lanthanum fluoride molybdate (space group #14) was studied in ML-DFT (r2SCAN), where its shear modulus equals 28 GPa. Within ML-DFT (r2SCAN), Ta3Fe6BeSi2 (space group I4/mmm) is found to have a shear modulus of 132 GPa. Within ML-r2SCAN+rVV10, C4H12N4O7Zn (space group #2) is found to have a shear modulus of 9 GPa. Ra2(NO3)(OH)3 (space group #115) was studied in ML-DFT (r2SCAN), where its shear modulus equals 15 GPa. SmRh2Ge2 (space group #6) was studied in ML-DFT (r2SCAN), where its shear modulus equals 59 GPa. Within ML-DFT (r2SCAN), Ni5Ge3 (space group #12) is found to have a shear modulus of 59 GPa. Within ML-r2SCAN+rVV10, SrIn6Se5S3 (space group #6) is found to have a shear modulus of 18 GPa. CuMnSn2Se5 (space group #36) was studied in ML-DFT (r2SCAN), where its shear modulus equals 13 GPa. Within ML-DFT (r2SCAN), LiScSe2 (space group Fd-3m) is found to have a shear modulus of 34 GPa. Within ML-r2SCAN+rVV10, Ca4Mg2U2Te3S9 (space group #14) is found to have a shear modulus of 27 GPa. Within ML-DFT (r2SCAN), Ti6CuGa (space group #25) is found to have a shear modulus of 53 GPa. Within ML-DFT (r2SCAN), TiMn2In2Cu2Sb2 (space group R3m) is found to have a shear modulus of 33 GPa.